ML-r²SCAN gives tetragonal MgPdRhZn (I-4m2) a C13 of 124 GPa.
ML-r2SCAN+U gives In2CrF5 (P-1) a C13 of 13 GPa.
ML-r²SCAN gives monoclinic SiBPt4Au2 (C2) a C13 of 152 GPa.
ML-r²SCAN predicts that La6AuB5 (Immm) has a C13 of 34 GPa.
ML-r2SCAN+rVV10 predicts that monoclinic Sn13H22O (P2_1) has a C13 of 8 GPa.
ML-r²SCAN predicts that orthorhombic Ti3SiC (Cmcm) has a C13 of 101 GPa.
ML-r²SCAN predicts that monoclinic Mg2InFeO5 (P2_1/m) has a C13 of 105 GPa.
ML-r2SCAN+U gives monoclinic CaRhF5 (P2_1/c) a C13 of 41 GPa.
ML-r2SCAN+rVV10 gives monoclinic C9H3Rh2TiO6 (C2/c) a C13 of 27 GPa.
ML-r²SCAN predicts that trigonal Mg2Pd3Ga (P-3m1) has a C13 of 72 GPa.
ML-r2SCAN+rVV10 gives Ba3CaTe4 (Pmmn) a C13 of 21 GPa.
ML-r2SCAN+rVV10 predicts that monoclinic Y4SnBiSe2 (P2/m) has a C13 of 48 GPa.